Calculated results with some random noise added

La occupying one Zr site directly beside the La_Hf substitutional defect in HfZrO4 (Pc) (an ordered alloy) was studied in approximate HSE06, where its binding energy of the complex formed via La_Hf(0) + La_Zr(0) → La_Hf–La_Zr(0) equals 0.48 eV. Fluorine substituting for oxygen paired with an oxygen vacancy in polar orthorhombic HfO2 was studied in approximate HSE06, where its transition level above valence band (+3/+2) equals 3.34 eV. A F_i interstitial beside a gallium atom occupying an indium site in bixbyite In2O3 (Ia-3) was studied in approximate HSE06 (remark: Ga_In–F_i(+1) can rearrange into a lower defect; Ga_In–F_i(+1) is lower with its parts further apart; Ga_In–F_i can rearrange into a lower defect; F_i(+1) can rearrange into a lower defect; F_i can rearrange into a lower defect), where its binding energy (positive if they attract) (Ga_In(0) + F_i(+1) → Ga_In–F_i(+1)) equals -0.13 eV. An interstitial N atom and a single H interstitial on neighbouring sites in wurtzite AlN (P63mc) was studied in approximate HSE06, where its energy gain upon H_i(+1) + N_i(+1) → H_i–N_i(+2) equals -0.49 eV.